Surrogate-model predictions for real and hypothetical materials (not simulated directly).

Compound & Space group & Method & Δn(λ → ∞) \\
\hline
K$_{3}$GdAs$_{2}$ & Ibam & ML-r2SCAN+rVV10 shifted to the HSE06 gap & 0.134 \\
La$_{4}$Ga$_{4}$O$_{4}$Se$_{3}$S & P4mm & ML-r2SCAN shifted to the HSE06 gap & 0.174 \\
C3O2F5 & Pnma & ML-r2SCAN shifted to the HSE06 gap & 0.129 \\
C$_{4}$H$_{14}$F$_{5}$N$_{2}$Sc & Ibam & ML-r2SCAN+rVV10 shifted to the HSE06 gap & 0.0101 \\
Na$_{2}$CdO$_{4}$ & I4$_{1}$/amd & ML-r2SCAN shifted to the HSE06 gap & 0.186 \\
KAl$_{2}$InF$_{10}$ & Pma2 & ML-r2SCAN shifted to the HSE06 gap & 0.0058 \\
LiNb$_{6}$Cl$_{19}$ & Pmma & ML-r2SCAN+rVV10 shifted to the HSE06 gap & 0.30 \\
RbMn$_{2}$ClO$_{6}$ & P2$_{1}$/c & ML-r2SCAN shifted to the HSE06 gap & 0.170 \\
NH$_{4}$Zn$_{4}$(NH$_{3}$)(AsO$_{4}$)$_{3}$ & P-1 & ML-r2SCAN shifted to the HSE06 gap & 0.0207 \\
ThS2At2 & C2/m & ML-r2SCAN+rVV10 shifted to the HSE06 gap & 0.190 \\
Ba$_{6}$La$_{2}$Tl$_{3}$Bi$_{3}$O$_{18}$ & P2$_{1}$ & ML-r2SCAN shifted to the HSE06 gap & 0.032 \\
K$_{2}$ScF$_{8}$ & C2/m & ML-r2SCAN+rVV10 shifted to the HSE06 gap & 0.36 \\
GePbS$_{2}$ & P3m1 & ML-r2SCAN+rVV10 shifted to the HSE06 gap & 0.164 \\
Li$_{11}$Ti$_{10}$Bi$_{11}$Sb$_{6}$Pd$_{12}$ & Pmm2 & ML-r2SCAN shifted to the HSE06 gap & 0.130 \\
C$_{35}$La$_{24}$N$_{2}$O$_{14}$Rh$_{2}$ & P-1 & ML-r2SCAN+rVV10 shifted to the HSE06 gap & 0.33 \\
NiReSbO7 & P-3 & ML-r2SCAN+U+rVV10 shifted to the HSE06 gap & 0.0208 \\
NaLiNb$_{2}$O$_{4}$ & P-3m1 & ML-r2SCAN shifted to the HSE06 gap & 0.82 \\
HgH$_{14}$C$_{14}$N$_{9}$Cl$_{2}$ & P-1 & ML-r2SCAN+rVV10 shifted to the HSE06 gap & 0.35 \\
NaLa$_{5}$H$_{14}$N$_{10}$ & C2/c & ML-r2SCAN shifted to the HSE06 gap & 0.052 \\
PrH$_{11}$C$_{14}$N$_{2}$O$_{11}$ & P2$_{1}$2$_{1}$2 & ML-r2SCAN+rVV10 shifted to the HSE06 gap & 0.29 \\
FrBS$_{2}$ & C2/c & ML-r2SCAN+rVV10 shifted to the HSE06 gap & 0.184 \\
KSc(NO$_{3}$)Cl$_{3}$ & P2$_{1}$/c & ML-r2SCAN shifted to the HSE06 gap & 0.055 \\
Sr$_{3}$CrN$_{4}$ & Pnma & ML-r2SCAN shifted to the HSE06 gap & 0.045 \\
C$_{4}$H$_{10}$N$_{4}$O$_{6}$ & P2$_{1}$/c & ML-r2SCAN+rVV10 shifted to the HSE06 gap & 0.240 \\
KNbH$_{2}$Cl$_{8}$ & P-1 & ML-r2SCAN+rVV10 shifted to the HSE06 gap & 0.070 \\
Sr$_{3}$O$_{2}$F$_{2}$ & C2/m & ML-r2SCAN+rVV10 shifted to the HSE06 gap & 0.033 \\
YCuOBr$_{2}$ & C2/c & ML-r2SCAN shifted to the HSE06 gap & 0.080 \\
MgV$_{4}$NiPt$_{2}$O$_{16}$ & I4mm & ML-r2SCAN+U shifted to the HSE06 gap & 0.052 \\
NaCoF$_{3}$ & P-1 & ML-r2SCAN shifted to the HSE06 gap & 0.0107 \\
NaFeCu$_{2}$F$_{8}$ & I422 & ML-r2SCAN shifted to the HSE06 gap & 0.041 \\
Ba$_{3}$GdRhO$_{6}$ & R-3c & ML-r2SCAN shifted to the HSE06 gap & 0.113 \\
Rb$_{3}$PCl$_{6}$ & P-1 & ML-r2SCAN+rVV10 shifted to the HSE06 gap & 0.037 \\